Neural-network predictions (not simulated directly):

Ba1 Ni1 O2 (space group Cmcm), Ba-site Ca (CaBa) by ML-HSE06 (remark: further charges may be stable) -> transition level above valence band (+1/0) 0.12 eV
Ge3 O16 Ti3 Zn4 (space group P-1) by ML-r2SCAN -> electronic permittivity by r2SCAN 4.44